# Predictions of a model fitted to DFT for known or invented materials (not simulated directly)

Q: What does ML-r2SCAN give for Ca3NbCu6Si7Ir [Amm2]?
A: The interband imaginary permittivity ε″ at 0.5 eV is 59.

Q: What does ML-r2SCAN give for Al$_{2}$NiSr [Fm$\bar{3}$m]?
A: The interband imaginary permittivity ε″ at 0.5 eV is 31.9.